Surrogate-model predictions

Compound, Method, Remark, Result
hexagonal MoS2(0001) on Ca4Sb2O(001), surrogate r²SCAN+rVV10, -, work of interfacial separation 0.4 J/m2
Pd2Si(11-21) on Al(111), surrogate r²SCAN+rVV10, -, work of interfacial separation 2.7 J/m2
Dy(10-11) on Mg2Ge(110), surrogate r²SCAN+rVV10, this method failed a lab check: work of separation, work of interfacial separation 1.8 J/m2
Ga(001) on TaGe2(0001), surrogate r²SCAN+rVV10, -, work of interfacial separation 2 J/m2
Pd7Se4(110) on hexagonal MoS2(0001), surrogate r²SCAN+rVV10, this method failed a lab check: work of separation, work of interfacial separation 0.7 J/m2
WSi2(001) on BeF2(10-11), surrogate r²SCAN+rVV10, this method failed a lab check: work of separation, work of interfacial separation 1 J/m2
Fd-3m LuRh2(111) on P63/mmc MoSe2(0001), surrogate r²SCAN+rVV10, this method failed a lab check: work of separation, work of interfacial separation 1.4 J/m2
P6/mmm YGa2(0001) on R-3c AlF3(01-12), surrogate r²SCAN+rVV10, this method failed a lab check: work of separation, work of interfacial separation 1.3 J/m2
film of Ce(111) on Y2SiO5(001) (X2 oxyorthosilicate structure), surrogate r²SCAN+rVV10, this method failed a lab check: a work of adhesion's change between two substrates, work of separation (WoS) 1.5 J/m2
HoHg(110) on Bi4Ge3O12(110), surrogate r²SCAN+rVV10, this method failed a lab check: work of separation, work of interfacial separation 2.9 J/m2
NdHg(100) on Pd4Se(001), surrogate r²SCAN+rVV10, -, work of interfacial separation 4.1 J/m2
F-43m SiC(110) on P-43m Cu3VS4(110), surrogate r²SCAN+rVV10, -, work of interfacial separation 1.4 J/m2
MgPd(110) on PtGe(101), surrogate r²SCAN+rVV10, -, work of interfacial separation 2.5 J/m2
NbSe2(0001) on CuAl2(101), surrogate r²SCAN+rVV10, -, work of interfacial separation 1.2 J/m2
I-42d CuInS2(101) on Fm-3m KF(100), surrogate r²SCAN+rVV10, -, work of interfacial separation 0.2 J/m2
W(110) on SnO2(110) (rutile structure), surrogate r²SCAN+rVV10, this method failed a lab check: a work of adhesion's change between two substrates, work of separation (WoS) 2.5 J/m2
P63/mmc WS2(0001) on P63mc CdS(0001)B, surrogate r²SCAN+rVV10, -, work of interfacial separation 0.4 J/m2
Cmcm CrB(021) on Pnma Ca2Ge(100), surrogate r²SCAN+rVV10, this method failed a lab check: work of separation, work of interfacial separation 2.2 J/m2
ZrN(100) on Mo3Ge(100), surrogate r²SCAN+rVV10, -, work of interfacial separation 2.9 J/m2
R-3m Ti8C5(0001) on Fm-3m CsH(100), surrogate r²SCAN+rVV10, this method failed a lab check: work of separation, work of interfacial separation 1.4 J/m2
LaBi(100) on TiW(100) [bcc (100)], surrogate r²SCAN+rVV10, -, work of interfacial separation 2.4 J/m2
Cu3Au(100) on SrTiO3(110), surrogate r²SCAN+rVV10, this method failed a lab check: work of separation, work of interfacial separation 1.2 J/m2
I4/mmm Pt2Si(100) on Pnma YCuS2(100), surrogate r²SCAN+rVV10, this method failed a lab check: work of separation, work of interfacial separation 1.5 J/m2
NiMnSb(110) on Ge(111), surrogate r²SCAN+rVV10, this method failed a lab check: work of separation, work of interfacial separation 1.8 J/m2